Predictions of a model fitted to DFT (not simulated directly).

ML-r²SCAN run on HfTiSi2 [Pmc21] (remark: without LO-TO splitting) finished: highest-frequency Γ mode without LO–TO splitting = 446 cm-1
ML-HSE run on monoclinic HgAg2SnSeS3 [Cm, #8] finished: estimated E_g = 0.81 eV
ML-r²SCAN with HSE06's shift run on amorphous Lu50Al50 oxynitride with 50% N (remark: a learned potential made the glass; this method failed a lab check) finished: estimated Tauc gap energy E_T = 3.68 eV
ML-DD-RSH-CAM run on tetragonal Si2O3Cl2 [I-42d, #122], Cu substitutional on Si (remark: further charges may be stable) finished: (+/0) thermodynamic transition level above the valence band edge = 1.69 eV
an ML model of a dielectric-dependent hybrid + spin-orbit coupling run on β-AlIn0.5Ga0.5O3/β-AlGaO3 on β-Al0.5Ga1.5O3(001) (remark: this method failed a lab check) finished: VBO (β-AlIn0.5Ga0.5O3 − β-AlGaO3) = 0.25 eV
ML-GGA-PBEsol run on TiAsTe4 [Cm] finished: ρ(300 K) = 72 μΩ cm
ML-r²SCAN run on V2Al [P42/mnm], neutral V vacancy, V-rich finished: defect formation enthalpy ΔH_f = 2.51 eV
ML-r²SCAN run on hexagonal YbTi12S14 [P-6m2, #187] finished: estimated E_g = 0.00 eV
ML-r²SCAN+U+rVV10 run on tetragonal AgTcO4 (silver pertechnetate) [I-4, #82], (100)-oriented surface finished: IP = 7.82 eV
ML-r²SCAN+rVV10 with HSE06 band edges run on lanthanum oxide (0001) [P-3m1]/aluminum titanate (010) [Cmcm] junction finished: VBO (La2O3 − Al2TiO5) = 0.94 eV
ML-r²SCAN+rVV10 run on orthorhombic Li3SbS3 (lithium thioantimonite) [Pna21, #33], neutral vacancy on the S sublattice, S-rich finished: defect formation enthalpy ΔH_f = 2.26 eV
ML-r²SCAN+U run on orthorhombic Sr4YAl2FeO10 [Cmc21, #36] finished: K_0 = 111 GPa
ML-r²SCAN+rVV10 with HSE06 band edges run on Ca3GeO (110) [Imma]/Si3Ge (112) [P-4m2] [diamond structure (110)] junction finished: VBO (Ca3GeO − Si3Ge) = 0.46 eV
ML-r²SCAN+rVV10 run on Zn2IrTe6 [P-31m] finished: enthalpy of formation = -0.19 eV atom⁻¹
ML-r²SCAN run on a-Si-B-Hf (19 at.% B and 14 at.% Hf, balance Si) (remark: a learned potential made the glass; the modulus is about 15% above a fully relaxed glass's) finished: Young's modulus of elasticity = 113 GPa
ML-r²SCAN with hybrid band edges run on a-In0.6Si0.4O1.46N0.16 deposited on gallium nitride (remark: a learned potential made the glass; this method failed a lab check) finished: CBO (In0.6Si0.4O1.46N0.16 − GaN) = -0.22 eV
ML-r²SCAN, quasi-harmonic to first order run on monoclinic Sr2Pd2Cu [C2/c, #15] finished: α_V/3 at 300 K (r2SCAN) = 15.6 10⁻⁶/K
ML-r²SCAN+rVV10 with HSE06 band edges run on interface between rhodium (001) and thorium dioxide (110) finished: n-type barrier height = 3.28 eV
ML-r²SCAN run on largely disordered thallium/a-Al2O3 stack (remark: a learned potential made the glass; this method failed a lab check) finished: effective workfunction Φ_eff = 3.75 eV
ML-r²SCAN run on tetragonal Cu2MnSnS4 (copper manganese tin sulfide) [I-42m, #121], temperature: 300 finished: isotope-pure κ_ph at T = 300 K, averaged over directions (BTE, r2SCAN) = 7.3 W/(m·K)
ML-r²SCAN with hybrid band edges run on a-Hf0.8Al0.2O1.9 deposited on InAlAs2 (remark: a learned potential made the glass; this method failed a lab check) finished: CBO (Hf0.8Al0.2O1.9 − InAlAs2) = 1.93 eV
ML-r²SCAN run on Ga5Si [P4/mmm] finished: enthalpy of formation = 0.20 eV atom⁻¹
ML-r²SCAN run on tetragonal Mg5Ga4Te7SeS [P42, #77] finished: ε_s = 9.8
ML-HSE run on triclinic Na6HCl5 [P-1, #2] finished: estimated E_g = 5.70 eV
ML-r²SCAN run on (11-20) rhombohedral SrMo2O5 surface [R3m, #160] finished: work function φ = 3.89 eV
ML-HSE run on triclinic C30H28S2 [P-1, #2] finished: high-frequency dielectric constant = 3.14
ML-r²SCAN run on tetragonal SiO2 (silica) [P42/nmc, #137], (101)-oriented surface, from the bulk band edges finished: IP = 9.02 eV
ML-r²SCAN run on orthorhombic BaSr2Ca3Mg9MoO18 [Pba2, #32] finished: shear modulus = 77 GPa
ML-r²SCAN+rVV10 run on rhombohedral RbGaAl2Cl8 [R-3, #148] finished: average electron effective mass = 0.70 m_0
ML-RPBE run on (100) monoclinic Al3Te4 surface [C2/m, #12] finished: ΔE_ads(CO) at the RPBE level = -0.07 eV
an ML model of the study of a defect (r²SCAN+rVV10, against HSE06's band edges) run on orthorhombic PbO (lead(II) oxide) [Pbcm, #57], Cl substitutional on O (remark: further charges may be stable) finished: formation energy of the defect with the Fermi level at mid-gap, under growth conditions that favour it = 0.95 eV
ML-r²SCAN run on tetragonal Rh6V5 [I4/mmm, #139] finished: shear modulus = 104 GPa